ML-DFT (r2SCAN) predicts that the (131) surface of DyPtCd₂ (space group Cmcm, No. 63) has a work function of 3.84 eV. ML-DFT (r2SCAN) gives the (101̄1) surface of Ca₅Ag₃ (space group P6₃/mcm, No. 193) a work function of 2.85 eV. ML-DFT (r2SCAN) gives the (301̄) surface of Zr₂Fe₅SiB₂ (space group Pm, No. 6) a work function of 4.08 eV. ML-DFT (r2SCAN) gives the (20-3) surface of Sc3Pd2 (space group C2/m) a work function of 3.41 eV. ML-r2SCAN+D4 predicts that the (111) surface of NaAg4Br6 (space group Amm2) has a work function of 6.04 eV. ML-DFT (r2SCAN) predicts that the (011̄2) surface of Na₆PdSi₂ (space group R3̄m, No. 166) has a work function of 2.41 eV. ML-DFT (r2SCAN) gives the (310) surface of Hf₄AlCN (space group Cmc2₁, No. 36) a work function of 3.71 eV. ML-DFT (r2SCAN) predicts that the (012̄) surface of Ca₆Ti₈FePt (space group P1, No. 1) has a work function of 2.89 eV.